According to ML-r²SCAN, a-SiO₂ covered by Ir₃Ga (remark: a learned potential made the glass) has a unrelaxed work of separation of 0.43 J/m².
At the ML-r²SCAN level, BaNb₂O₃(PO₄)₂ (space group R-3c) (remark: without LO-TO splitting) shows a highest zone-center phonon frequency of 1163 cm⁻¹.